| Crystal | Method | Remark | n-SBH [eV] |
|---|---|---|---|
| PdSn/Si (001) contact, with segregated O | ML-r2SCAN with HSE06 band edges | this method failed a lab check | 0.64 |
| Ag₃Sn/GaSb (001) contact | ML-r2SCAN with HSE06 band edges | this method failed a lab check | 0.41 |